Estimates for ideal, clean interfaces

## P4/mmm TiAlN2(110) [rock salt (100)] on Fd-3m ZnFe2O4(100)
ML-predicted r²SCAN+rVV10 results
remark: this method failed a lab check: work of separation
interfacial work of separation: 2.97 J m-2

## CoPt (101) on MgBr2 (0001)
ML-predicted r²SCAN+rVV10 results
remark: this method failed a lab check: work of separation
interfacial work of separation: 0.24 J m-2

## P63/mmc Re(10-10) on Pnma ZrPtGe(001)
ML-predicted r²SCAN+rVV10 results
interfacial work of separation: 3.77 J m-2

## NbSe2 (0001) on CaPtO3 (001)
ML-predicted r²SCAN+rVV10 results
remark: this method failed a lab check: work of separation
interfacial work of separation: 0.48 J m-2

## tetragonal YSi2 (001) on SrHg (100)
ML-predicted r²SCAN+rVV10 results
interfacial work of separation: 1.96 J m-2

## P63/mmc La(0001) on P-3m1 SnS2(0001)
ML-predicted r²SCAN+rVV10 results
remark: this method failed a lab check: work of separation
interfacial work of separation: 2.98 J m-2

## Ge (110) on monoclinic Ga2O3 (100)
ML-predicted r²SCAN+rVV10 results
interfacial work of separation: 0.46 J m-2

## Pd (100) on Rh (110)
ML-predicted r²SCAN+rVV10 results
interfacial work of separation: 3.82 J m-2

## NbO (100) on hexagonal MoTe2 (0001)
ML-predicted r²SCAN+rVV10 results
remark: this method failed a lab check: work of separation
interfacial work of separation: 1.33 J m-2

## ZrCl2 (0001) on BaSnO3 (110)
ML-predicted r²SCAN+rVV10 results
interfacial work of separation: 0.38 J m-2

## Al5C3N (0001) on AgCoO2 (0001)
ML-predicted r²SCAN+rVV10 results
interfacial work of separation: 1.85 J m-2

## HfRu (110) on TaIr3 (110)
ML-predicted r²SCAN+rVV10 results
interfacial work of separation: 5.19 J m-2

## Pnnm RuSb2(010) on C2/c Lu2SiO5(10-1)
ML-predicted r²SCAN+rVV10 results
interfacial work of separation: 0.63 J m-2

## Na (100) on RbO (001)
ML-predicted r²SCAN+rVV10 results
remark: this method failed a lab check: work of separation
interfacial work of separation: 0.1 J m-2

## Pm-3m AuZn(100) on P4/nmm BaHCl(001)
ML-predicted r²SCAN+rVV10 results
remark: this method failed a lab check: work of separation
interfacial work of separation: 0.46 J m-2

## TiRe (110) on BiFeO3 (11-20)
ML-predicted r²SCAN+rVV10 results
remark: this method failed a lab check: work of separation
interfacial work of separation: 3.84 J m-2